# A fitted model's guesses for possibly hypothetical materials

V2O5(001) (shcherbinaite type)/Pt(111) interface by ML-r2SCAN+rVV10 with HSE06 band edges -> electron Schottky barrier 0.50 eV
monoclinic Mg3Zr2TiN6 (space group #12), vanadium substituting for Mg by ML-r2SCAN with HSE06 band edges (remark: further charges may be stable) -> acceptor ionization energy (0/-) 1.85 eV
a-SnAsSbTe (atomic ratio Sn:As:Sb:Te = 9:54:8:29) by ML-r2SCAN with HSE06's shift (remark: a learned potential made the glass; this method failed a lab check) -> predicted optical band gap (Tauc) 0.41 eV
orthorhombic Ni3Zn (space group #52) by ML-PBEsol with spin–orbit coupling -> electrical resistivity at 300 K 6.3 μΩ cm
AlAs/GaP0.8125As0.1875 heterostructure, (110) orientation, at the in-plane lattice constant of GaAs by ML-HSE06 with spin–orbit coupling (remark: this method failed a lab check) -> valence-band edge of AlAs above that of GaAs0.1875P0.8125 -0.31 eV
CdZnTe2 (space group I-42d), Li on Zn's site by an ML model of the study of a defect (r2SCAN, against HSE06's band edges) (remark: further charges may be stable) -> formation energy of the defect with the Fermi level at mid-gap, under growth conditions that favour it -0.01 eV
rhombohedral Ni4Pd (space group #166), Pd and Ni on each other's sites, charge: 0 by ML-DFT-r2SCAN -> close anti-site pair energy 0.02 eV
monoclinic NiIrF6 (space group #12) by ML-DFT-r2SCAN -> mh 10.0 mₑ
AsP2Ir6Pd3 (space group I4/mmm), neutral P vacancy, P-rich by ML-DFT-r2SCAN -> defect formation energy 3.19 eV
cubic HfGe (space group #221) by ML-r2SCAN, from the Fermi surface -> average plasma frequency ωp 5.82 eV
orthorhombic Ti2Se(100) covered by rhombohedral YOF(0001) by ML-r2SCAN+rVV10 (remark: this method failed a lab check) -> work of separation 0.94 J m-2
tetragonal Y7ScZn3Si12 (space group #127), neutral Y-site vacancy, Y-rich regime by ML-DFT-r2SCAN -> defect formation energy 3.78 eV
AuCu3(100) (Pm-3m) covered by orthorhombic Ba2ZnAs2(010) by ML-r2SCAN+rVV10 (remark: this method failed a lab check) -> work of separation 1.44 J m-2
rhombohedral Tl2BaSe2 (space group #166) by ML-G0W0 with spin-orbit coupling -> predicted band gap Eg 2.06 eV
rhombohedral MgRh4In3 (space group #166) by ML-DFT-r2SCAN -> free-carrier plasma frequency 4.46 eV
Cr7Co (space group Immm), neutral Co vacancy, Co-rich by ML-DFT-r2SCAN -> defect formation energy 2.31 eV